Throughout this document, values are a machine-learned model's estimates of what the named functional would produce, not calculations or measurements. Some random noise has been added.

Question: For a defect pair in crystalline InGaZnO4, with Ga and Zn ordered in rows with Nb occupying one In site next to a single Au interstitial (remark: all defects neutral), what is the pairwise binding energy in ML-estimated HSE06? Answer: about 0.7 eV.
For substitutional Ba on the Ga site and substitutional W on the Ga site in adjacent positions in the zinc-blende GaAs lattice, the ML-estimated HSE06 association energy (energy released on pairing, with all species neutral) is 0.7 eV.
Property: binding energy (drop in energy from two distant neutral defects to one neutral pair); system: a defect pair in zinc-blende BAs with an interstitial Hf atom next to an extra Mo atom between lattice sites; ML-estimated HSE06 value: about 1.26 eV.
Density functional theory with ML-estimated HSE06 puts the pairing energy (isolated neutral defects minus neutral pair, positive if bound) for the 1NN complex of an interstitial Hf atom with the P_Si substitutional defect in 4H-SiC at 0.8 eV.
System: Ta at an interstitial site paired with the Li interstitial at nearest-neighbour distance in wurtzite GaN; functional: ML-estimated HSE06; defect-pair binding energy (all species neutral, positive for attraction): 0.26 eV.
With the ML-estimated HSE06 functional, the binding energy (cost of moving the two defects far apart, all species neutral) for a defect pair in α-quartz SiO2 with one Cd atom in place of a host Si atom next to an interstitial C atom works out to 4.1 eV.
In the ML-estimated HSE06 description of GaP (F-43m) with interstitial Co sitting right next to the F-on-P substitution, the defect-pair binding energy (all species neutral, positive for attraction) is 1.8 eV.
At the ML-estimated HSE06 level, the pairing energy (isolated neutral defects minus neutral pair, positive if bound) for a single S interstitial adjacent to the N-on-C substitution in SiC (F-43m) is 2.7 eV.
When a defect pair in Ga2O3 with an extra Nb atom between lattice sites next to the As_O substitutional defect is treated with ML-estimated HSE06, the neutral-state binding energy is 2.58 eV.
With ML-estimated HSE06, the defect-pair binding energy for an extra Fe atom between lattice sites as a nearest neighbour of one Zr atom in place of a host Sn atom in SnO (remark: all defects neutral) is about -0.1 eV.
Within the ML-estimated HSE06 approximation, the binding energy (energy released when two neutral defects form a neutral pair) for an interstitial Co atom and an extra Co atom between lattice sites on neighbouring sites in GaSb takes the value 1.3 eV.
In this work, the complex binding energy (sum of the two neutral formation energies minus that of the neutral pair) for F on the S sublattice as a nearest neighbour of Se on the S sublattice in ZnS (F-43m) at the ML-estimated HSE06 level is 0.07 eV.
Question: For a pair of adjacent defects in ZrSiO4 comprising Mo at a site normally held by Zr and substitutional Fe on the Zr site, what is the pair binding energy (energy of the isolated neutral defects minus that of the neutral pair) in ML-estimated HSE06? Answer: about 2.28 eV.
For a single Fe interstitial paired with the Nb_Be substitutional defect at nearest-neighbour distance in wurtzite BeO (remark: all defects neutral), the ML-estimated HSE06 defect-pair binding energy is -0.25 eV.
